# Predictions of a model fitted to DFT for known or invented materials (not simulated directly)

Task: estimate the ML-r²SCAN result for a crystalline Hf3PbN4 gate on HfO2, interfacial oxygen 7 nm⁻² (remark: a learned potential made the glass).
Answer: unrelaxed W_sep 4.70 J/m²